# Predictions of a model fitted to DFT for real and hypothetical materials

We ran an ML model of the study of a defect (r2SCAN, against HSE06's band edges) on Zr in an interstitial position in Bi2Ca2O5 [P-1] (remark: further charges may be stable) and found that its defect formation enthalpy at mid-gap E_F under the growth conditions most favourable to the defect is 3.04 eV.
We ran ML-r2SCAN with HSE06 band edges on Li incorporated on the Mg sublattice in reznitskyite (CaMgVO4F) (defect formation energy minimized over growth conditions) (remark: further charges may be stable) and found that its defect formation enthalpy with the Fermi energy at midgap is 0.80 eV.
We ran ML-r2SCAN+rVV10 with HSE06 band edges on Li on Cd's site in Cd3SeS2 [Fdd2] (in the growth that favours it most) (remark: further charges may be stable) and found that its defect formation enthalpy with the Fermi energy at midgap is 0.45 eV.
When Li incorporated on the Cd sublattice in cadmium sulfide [F-43m] (defect formation energy minimized over growth conditions) is calculated with ML-r2SCAN with HSE06 band edges (remark: further charges may be stable), the defect formation enthalpy with the Fermi energy at midgap is 0.42 eV.